Y₄CuSe₃ (Pm3̄m); ML-HSE06 hybrid DFT; magnetization: 0.030 T
Zn2TaCrO6 (P21/m); ML-r²SCAN+U shifted to the HSE06 gap; birefringence at a wavelength of 589 nm: 0.060
Gd₃B₅O₁₂ (R3̄); ML-DFT (PBEsol); IIR of the strongest band: 5083 km/mol
TiNbAgPd (R-3m); ML-r²SCAN+rVV10; width of the hyperbolic region: 0.000 eV
Sr₃Cu₂In (P4/mmm); ML-r2SCAN meta-GGA; C33: 52 GPa
CaSiP₂ (C2/c); ML-r²SCAN shifted to the HSE06 gap; direct absorption onset at α = 1 μm⁻¹: 2.32 eV
SrZnBe₂(BO₃)₂F₂ (P3̄); ML-r2SCAN meta-GGA; estimated direct-gap volume deformation potential aV: -6.32 eV
K2ZrHf3O9 (P63/m); ML-r2SCAN meta-GGA; mean sound speed: 3.34 km/s
Y₆Ni₂Te₈PdSe₄ (Cm); ML-r²SCAN+rVV10; magnetization: 0.008 T
La₂SmP₃O₁₂ (I4₁/a); ML-r2SCAN meta-GGA; phonon contribution to the Helmholtz free energy (T = 200 K): 75.5 meV atom⁻¹
ErMgAg (P6̄2m); ML-r2SCAN meta-GGA; interband ε2 averaged over 800–2500 nm: 37.4
RbAgGeF₆ (P3̄1c); ML-r²SCAN with spin–orbit coupling; linear spin-splitting coefficient of the conduction band: 0.0000 eV Å